Rough figures, taken from calculations and perturbed at random.

Approximate r2SCAN (VASP, relaxed) puts the bulk-to-site segregation energy for substitutional Sb on Si site 1 of plane 1, with 4 Si nearest neighbors, in sample 1 of an amorphous Pt0.50Si0.50 contact to Si at -0.92 eV.
In this work, the bulk-to-site segregation energy for the P impurity occupying Si site 3 in atomic plane 1 of an amorphous Ti0.62(Si,Ge)0.38 contact to Si0.5Ge0.5 (sample 1, neighbouring atoms: 2 Ti, 1 Ge and 2 Si) at the approximate r2SCAN (VASP, relaxed, force limit: 0.01) level is about -1.08 eV.
According to approximate r2SCAN (VASP, relaxed, k points: 6), the bulk-to-site segregation energy for substitutional B on Si site 1 of plane 5, with 4 Si nearest neighbors, in sample 3 of an amorphous Ti0.50Si0.50 contact to Si equals about -0.6 eV.
The entry for Ga for Si in plane 2 (site 1, with 4 Si as neighbours) at a contact of amorphous Ti0.33Si0.67 on Si, sample 2 records the approximate r2SCAN (VASP, relaxed) bulk-to-site segregation energy as -0.36 eV.
Based on approximate HSE06 + spin-orbit coupling, the bulk-to-site segregation energy for C for Si in the film (site 1, with 6 Ti and 2 Si as neighbours) at a contact of amorphous Ti0.50Si0.50 on Si, sample 11 is estimated at about 0.5 eV.
Approximate r2SCAN (VASP, relaxed) bulk-to-site segregation energy for sample 2 of the interface between amorphous Ti0.33(Si,Ge)0.67 and the underlying Si0.5Ge0.5 with B-for-Ge substitution in the film (site 9, adjacent to 7 Ti and 1 Si): 0.30 eV.
In this work, the bulk-to-site segregation energy for sample 22 of the interface between amorphous Ti0.50(Si,Ge)0.50 and the underlying Si0.5Ge0.5 with Se-for-Ge substitution in the film (site 3, adjacent to 4 Ti and 2 Si) at the approximate r2SCAN (VASP, relaxed) level is about -2.42 eV.
